Please note that all values here are machine-learned estimates of the indicated method's results, not actual calculations or measurements. Some random noise has been added.

Evaluating the work of adhesion (energy per area to part the interface into relaxed surfaces, leaving the impurity where the energy is lower) for silver(111) bonded to nickel disilicide (111) (fluorite structure) with O at an areal density of 12.0 nm^-2 in between (remark: not checked against measurements) with ML-predicted r2SCAN meta-GGA gives 0.1 J/m².
The ML-predicted r²SCAN+rVV10 number for the work of separation (relaxed separated slabs minus the joined interface, per unit area, with the impurity on its preferred side) of palladium(111) deposited over Zr at 5.7 atoms per nm² on vanadium monoboride (111) (CrB structure) (remark: this method has passed no lab check, and failed one on pairs that react) is about 3.5 J/m².
If ML-predicted r2SCAN meta-GGA is used for molybdenum(110) bonded to lanthanum scandate (001) (orthorhombic perovskite structure) with S at a dose of 1.1e15 cm^-2 in between (remark: not checked against measurements), the resulting relaxed work of separation (impurity left on the energetically preferred surface) is 0.2 J/m².
In this work, the impurity-modified work of separation for the gold(111)/nickel germanide (011) (MnP structure) boundary decorated with 8.4 S atoms per square nanometre (remark: not checked against measurements) at the ML-predicted r2SCAN meta-GGA level is 0.36 J/m².
The short answer is that the ML-predicted r²SCAN+rVV10 relaxed work of separation (impurity left on the energetically preferred surface) for beryllium(0001) on B-terminated niobium diboride (0001) (aluminium diboride structure) with an amount of F equivalent to 0.23 ML where the two meet (remark: this method has passed no lab check, and failed one on pairs that react) is 2.3 J/m².
Within ML-predicted r2SCAN meta-GGA, the separation energy per unit area (after relaxation, impurity kept on the side that minimizes the energy) for indium(101) in contact with Hf-terminated hafnium diboride (0001) (aluminium diboride structure) across an interface containing 0.88 ML of C (remark: not checked against measurements) comes to about 2.0 J/m².
Applied to a layer of platinum(001) on a substrate of iridium oxide (110) (rutile structure) with Cr at an areal density of 10.0 nm^-2 sandwiched between them (remark: this method has passed no lab check, and failed one on pairs that react), ML-predicted r²SCAN+rVV10 gives the impurity-modified work of separation as 4.7 J/m².
The ML-predicted r2SCAN meta-GGA value of the relaxed work of separation (cost per unit area of detaching the film, with the impurity on the more favourable face) for the Al$_{3}$Sc(111)/tantalum hemicarbide (0001) (anti-CdI2 structure) junction incorporating an amount of C equivalent to 0.19 ML (remark: not checked against measurements) is 3.8 J/m².
The work of adhesion (energy per area to part the interface into relaxed surfaces, leaving the impurity where the energy is lower) for the tin(100)/tantalum nitride (001) (rock salt structure) interface with 8.3 atoms/nm² of Cl (remark: this method has passed no lab check, and failed one on pairs that react), according to ML-predicted r²SCAN+rVV10, is about 0.47 J/m².
